These calculated values have been blurred a little, so none is exact

Compound	Space group	System	Functional	Remark	Result
wurtzite GaN	P63mc	Mn on Ga's site next to interstitial N	approximate HSE06	-	ε(0/-) − E$_v$ 2.48 eV
alpha-Al2O3	R-3c	Si on Al's site next to interstitial O	approximate HSE06	-	ε(2+/+) − E$_v$ 0.95 eV
wurtzite AlN	P63mc	C on N's site next to a vacancy of Al	approximate HSE06	C_N–v_Al(+4) can rearrange into a lower defect; C_N–v_Al(+4) may not be converged; C_N–v_Al(+3) can rearrange into a lower defect; C_N–v_Al(+3) may not be converged; C_N–v_Al can rearrange into a lower defect	ε(4+/3+) − E$_v$ 1.26 eV
ferroelectric orthorhombic HfO$_2$	-	Mg-Ti pair (Mg$_{Hf}$–Ti$_{Hf}$)	approximate HSE06	the host may rearrange around Mg_Hf–Ti_Hf(+1); a lower state of Mg_Hf–Ti_Hf(+1) may be missing; the host may rearrange around Mg_Hf–Ti_Hf(0)	ε(+/0) − E$_v$ 1.1 eV